At the ML-DFT-r2SCAN level, the (111) surface of Fe3Co4Ga [P-4m2] shows an adsorption energy of COOH by r2SCAN of -1.58 eV.
At the ML-DFT-r2SCAN level, the (100) surface of Nb9Ni9Pt8Rh10 [Ama2] shows an adsorption energy of H by r2SCAN of -0.78 eV.
At the ML model of the study of adsorption in HSE06 (starting from r²SCAN's structures) level, the (20-1) surface of Ti3NiGe3 [C2/m] shows an adsorption energy of H by HSE06 of -0.58 eV.
According to an ML model of the study of adsorption in HSE06 (starting from r²SCAN's structures), the (112) surface of ThNi2C2 [P4/nmm] has an adsorption energy of S by HSE06 of -2.31 eV.
At the ML model of the study of adsorption in HSE06+D4 (starting from r²SCAN's structures) level, the (100) surface of La5Pt2Te2 [Cmce] shows an adsorption energy of H by HSE06+D4 of -0.85 eV.
According to ML-RPBE, the (101) surface of Mn5CP2 [Pmna] has an adsorption energy of OOH by RPBE of 2.71 eV.
At the ML-DFT-r2SCAN level, the (2-1-16) surface of Zn3Sn [R-3] shows an adsorption energy of H by r2SCAN of 0.22 eV.
According to ML-DFT-r2SCAN, the (100) surface of U2Ru5Zn [Pbam] has an adsorption energy of H2O by r2SCAN of -0.59 eV.
At the ML-RPBE level, the (10-11) surface of Zr4HfN4 [P-3] shows an adsorption energy of H by RPBE of -1.00 eV.
According to ML-DFT-r2SCAN, the (110) surface of YIn3O3 [Cmc21] has an adsorption energy of F by r2SCAN of -1.30 eV.
At the ML-DFT-r2SCAN level, the (100) surface of F7Ge3 [C2/m] shows an adsorption energy of H by r2SCAN of 0.83 eV.
At the ML model of the study of adsorption in HSE06 (starting from r²SCAN's structures) level, the (001) surface of ZnScInSe4 [C2/c] shows an adsorption energy of S by HSE06 of 0.45 eV.
According to ML-BEEF-vdW, on RPBE's structures, the (111) surface of CoGa [Pm-3m] has an adsorption energy of Cl by BEEF-vdW of -0.99 eV.
According to ML-RPBE, the (100) surface of Gd7Nb3Cu7Si7Ge2 [Imm2] has an adsorption energy of H by RPBE of -0.80 eV.
At the ML model of the study of adsorption in HSE06+D4 (starting from r²SCAN's structures) level, the (130) surface of V3ZnC [Cmcm] shows an adsorption energy of H by HSE06+D4 of -1.37 eV.
At the ML-DFT-r2SCAN level, the (100) surface of Rh6Zn5Sb [Immm] shows an adsorption energy of H by r2SCAN of -0.62 eV.